Surrogate-model predictions

bixbyite In2O3, first-neighbour pair formed by Ca at a site normally held by In and the Ca-on-In substitution
functional: estimated HSE06
remark: shallow levels aren't counted
transition level below conduction band (-1/-2): 1.19 eV

rutile SnO2 (P42/mnm), tungsten replacing a tin atom paired with tungsten at a tin site
functional: estimated HSE06
binding energy (positive if they attract) (W_Sn(0) + W_Sn(+1) → W_Sn–W_Sn(+1)): 0.54 eV